Formula, Method, Remark, Electron barrier [eV]
O-terminated diamond (110)/V2AlC interface, ML-r2SCAN with HSE06 band edges, this method failed a lab check, 3.53
Ni2Ga3 on F-terminated diamond(001), ML-r2SCAN with HSE06 band edges, this method failed a lab check, 1.41
Zr2Si on AlP(001), ML-r2SCAN with HSE06 band edges, this method failed a lab check, 0.50
Ge (111)/Hf2Au interface, ML-r2SCAN with HSE06 band edges, this method failed a lab check, 0.46
InP (001)/YGa interface, ML-r2SCAN with HSE06 band edges, this method failed a lab check, 0.10
Sc5Si3 on GaAs(001), ML-r2SCAN with HSE06 band edges, this method failed a lab check, 0.40
6H-SiC (000-1)/Ni2Si interface, ML-r2SCAN with HSE06 band edges, this method failed a lab check, 1.04
O-terminated diamond (111)/Rh2Ge interface, ML-r2SCAN with HSE06 band edges, this method failed a lab check, 3.90
AlGaN2 (000-1)/GdB2 interface, ML-r2SCAN with HSE06 band edges, this method failed a lab check; 4f levels left out, 0.85
Pt2Ga3 on Ga2AsP(001), ML-r2SCAN with HSE06 band edges, this method failed a lab check, 1.20
YPb3 on InAs(110), ML-r2SCAN with HSE06 band edges, this method failed a lab check, -0.57
Ga2AsSb (001)/ZrOs interface, ML-r2SCAN with HSE06 band edges, this method failed a lab check, -0.01